# ML estimates for real and hypothetical materials (not first-principles results)

* SnIn2S5 [P-1], absolute temperature 300 K: ML-r2SCAN+rVV10 polycrystalline lattice thermal conductivity (100 nm grain size) 1.31 W/mK
* Ba2Zn2Al2Cr7Sn2O22 [P-3m1], at 300 K: ML-r2SCAN+U polycrystalline lattice thermal conductivity (100 nm grain size) 4.22 W/mK
* Mg3OTe2 [Cc], absolute temperature 300 K: ML-r2SCAN polycrystalline lattice thermal conductivity (100 nm grain size) 2.19 W/mK
* Al2Mn2Se4S [Pbcm], absolute temperature 300 K: ML-r2SCAN+rVV10 polycrystalline lattice thermal conductivity (100 nm grain size) 1.50 W/mK
* LiInO2 (lithium indium oxide) [R-3m], absolute temperature 300 K: ML-r2SCAN polycrystalline lattice thermal conductivity (100 nm grain size) 3.83 W/mK
* Sr2La4CuGeO10 [Cmmm], at 300 K: ML-r2SCAN polycrystalline lattice thermal conductivity (100 nm grain size) 1.74 W/mK
* Ba3Si2P4 [C2/c], absolute temperature 300 K: ML-r2SCAN+rVV10 polycrystalline lattice thermal conductivity (100 nm grain size) 1.01 W/mK
* TlPd2F5 [Imma], at 300 K: ML-r2SCAN polycrystalline lattice thermal conductivity (100 nm grain size) 0.86 W/mK
* Mo3VO6 [Cmc21], at 300 K: ML-r2SCAN+U polycrystalline lattice thermal conductivity (100 nm grain size) 5.8 W/mK
* FeCr3Mn8Sr3O27 [Cm], absolute temperature 300 K: ML-r2SCAN+U polycrystalline lattice thermal conductivity (100 nm grain size) 3.38 W/mK
* FeSbO4 (iron antimonate) [P2_1/c], absolute temperature 300 K: ML-r2SCAN+U polycrystalline lattice thermal conductivity (100 nm grain size) 11.2 W/mK
* PuK3F6 [P2_1/c], absolute temperature 300 K: ML-r2SCAN+U polycrystalline lattice thermal conductivity (100 nm grain size) 0.81 W/mK
* KP (potassium monophosphide) [P6_3/mmc], absolute temperature 300 K: ML-r2SCAN polycrystalline lattice thermal conductivity (100 nm grain size) 1.35 W/mK
* Ga3ScNpCa3O12 [Cmc2_1], absolute temperature 300 K: ML-r2SCAN polycrystalline lattice thermal conductivity (100 nm grain size) 2.16 W/mK
* PtCdCl6 [P-31c], absolute temperature 300 K: ML-r2SCAN+rVV10 polycrystalline lattice thermal conductivity (100 nm grain size) 1.02 W/mK
* Na18Nb2Ni3Mo2O20 [Cc], at 300 K: ML-r2SCAN+U polycrystalline lattice thermal conductivity (100 nm grain size) 1.74 W/mK
* GaAl2YN4 [I-42d], absolute temperature 300 K: ML-r2SCAN polycrystalline lattice thermal conductivity (100 nm grain size) 13.0 W/mK
* KLaSnO3 [C2], at 300 K: ML-r2SCAN polycrystalline lattice thermal conductivity (100 nm grain size) 1.39 W/mK
* SrAg2O2 [C2/c], absolute temperature 300 K: ML-r2SCAN polycrystalline lattice thermal conductivity (100 nm grain size) 2.01 W/mK
* AuCsBr4 [P2_1/c], absolute temperature 300 K: ML-r2SCAN+rVV10 polycrystalline lattice thermal conductivity (100 nm grain size) 0.330 W/mK
* Mg3SrGeN4 [Cm], absolute temperature 300 K: ML-r2SCAN polycrystalline lattice thermal conductivity (100 nm grain size) 5.0 W/mK
* KP4N7 [Pnma], absolute temperature 300 K: ML-r2SCAN polycrystalline lattice thermal conductivity (100 nm grain size) 6.2 W/mK
* ZnSnSb2 (zinc tin antimonide) [I-42d], absolute temperature 300 K: ML-r2SCAN+rVV10 polycrystalline lattice thermal conductivity (100 nm grain size) 4.8 W/mK
* ScBiO4 [P2/c], absolute temperature 300 K: ML-r2SCAN polycrystalline lattice thermal conductivity (100 nm grain size) 6.2 W/mK